Estimates from a network trained on simulations for real and hypothetical materials.

ML-r²SCAN+U predicts that Ba3Sr5Mo8O24 (space group P222, No. 16) has a shear modulus G of 91 GPa. ML-r²SCAN+rVV10 gives Ba9As2Se6 (space group C2/m, No. 12) (temperature: 300 K) a lattice thermal conductivity without isotope scattering of 1.90 W m-1 K-1. ML-r²SCAN+D3 predicts that melt-quenched amorphous Se-Ge-Ga-Ta (37 at.% Ge, 12 at.% Ga and 11 at.% Ta, balance Se) (remark: a learned potential made the glass) has an energy of formation (E_form) of -0.35 eV/atom. ML-r²SCAN+rVV10 predicts that the 1L WS2/Os(0001) interface has a work per unit area to rigidly separate the interface of 1.35 J/m². ML-r²SCAN predicts that Mo3Co on amorphous ZrO2 (remark: a learned potential made the glass) has an unrelaxed Wad of 2.92 J/m². ML-r²SCAN gives Tm2ReSc3O6 (space group P-3m1, No. 164) a ΔHf of -3.15 eV/atom. ML-r²SCAN+rVV10 gives Li3Ga6AgPo15At4 (space group P312, No. 149) a mh* of 0.59 m_0. ML-r²SCAN with HSE06 band edges gives Cr3Ge on 3C-SiC(001) (remark: this method failed a lab check) an electron Schottky barrier of 0.41 eV.